{"compound": "amorphous Al2O3 with a crystalline Ni3W metal gate, with 2 O/nm² at the interface", "method": "ML-r²SCAN", "remark": "a learned potential made the glass", "rigid work of separation [J m-2]": 2.17}
{"compound": "Mg3Fe on amorphous Al2O3", "method": "ML-r²SCAN", "remark": "a learned potential made the glass", "rigid work of separation [J m-2]": 1.51}
{"compound": "amorphous HfO2 with a ZnPb metal gate", "method": "ML-r²SCAN", "remark": "a learned potential made the glass", "rigid work of separation [J m-2]": 0.36}
{"compound": "amorphous HfO2 with a largely disordered TcZr metal gate", "method": "ML-r²SCAN", "remark": "a learned potential made the glass", "rigid work of separation [J m-2]": 3.81}